We used a machine-learned model to estimate what the named method would give for every value below; these are not calculations or measurements. Some random noise has been added.

The short answer is that the ML-r2SCAN impurity-modified work of separation for the interface between Pb(001) and N-terminated Ti3AlN(001) containing boron at a dose of 5.2e14 cm^-2 (remark: not checked against measurements) is 0.93 J m⁻².
The table lists the ML-r²SCAN+rVV10 work of separation for a film of Tl(0001) on TaC(001) with 7.1 atoms/nm² of oxygen at the interface (remark: this method has passed no lab check, and failed one on pairs that react) as 1.8 J m⁻².
With exchange and correlation described by ML-r²SCAN+rVV10, the relaxed adhesion energy (work per area to split the interface, minimized over which surface keeps the impurity) for a layer of Fe(110) on a substrate of PdCoO2(01-12) with chlorine at 7.0 atoms per nm² sandwiched between them (remark: this method has passed no lab check, and failed one on pairs that react) is about 0.4 J m⁻².
This section concerns the Au(001)/polar orthorhombic hafnia-structured ZrO2(210) boundary decorated with 1.2e15 atoms/cm² of boron (remark: this method failed a lab check: a work of adhesion's change between two substrates), whose relaxed separation work (lower of the values for leaving the impurity on the film or on the substrate) in ML-r²SCAN+rVV10 is 1.5 J m⁻².
Turning to TiB(101) covered first with an amount of boron equivalent to 0.42 ML and then with Cr(110) (remark: not checked against measurements), the ML-r2SCAN relaxed interfacial work of separation amounts to 4.8 J m⁻².
ML-r2SCAN relaxed separation work (lower of the values for leaving the impurity on the film or on the substrate) for W(110) deposited over 13.5 atoms of chlorine per square nanometre on polar orthorhombic hafnia-structured ZrO2(110) (remark: not checked against measurements): 0.42 J m⁻².
Estimated relaxed separation work for Y(0001) on YF3(010) with an amount of nitrogen equivalent to 1.30 ML trapped beneath the film (remark: not checked against measurements) (ML-r2SCAN): 1.53 J m⁻².
Turning to Cr(110) in contact with TiB(101) across an interface containing an amount of nitrogen equivalent to 1/2 ML (remark: not checked against measurements), the ML-r2SCAN relaxed work of separation (impurity left on the energetically preferred surface) amounts to 3.6 J m⁻².
The relaxed interfacial work of separation for a layer of CuAu(101) on a substrate of Cu2O(111) with an amount of chlorine equivalent to 1/2 ML sandwiched between them (remark: not checked against measurements), according to ML-r2SCAN, is 0.4 J m⁻².
With exchange and correlation described by ML-r²SCAN+rVV10, the relaxed work of adhesion for VB(101) covered first with a sheet density of 8.9e14 chromium atoms per cm² and then with NiAl(110) (remark: this method has passed no lab check, and failed one on pairs that react) is 3.8 J m⁻².
Our ML-r²SCAN+rVV10 estimate of the relaxed work of separation for Ti2N(111) covered first with 4.7 atoms/nm² of oxygen and then with Rh(001) (remark: this method has passed no lab check, and failed one on pairs that react) is 2.9 J m⁻².
Within ML-r²SCAN+rVV10, the relaxed work of separation (impurity left on the energetically preferred surface) for a layer of NiAl(110) on a substrate of Ta-terminated Ta2B(001) with 13.5 atoms of oxygen per square nanometre sandwiched between them (remark: this method has passed no lab check, and failed one on pairs that react) comes to 0.95 J m⁻².
Next is the NiAl(110)-on-Ta2C(01-12) interface carrying nitrogen at a dose of 1.0e15 cm^-2 (remark: not checked against measurements), where ML-r2SCAN puts the relaxed film-substrate work of separation at about 2.25 J m⁻².
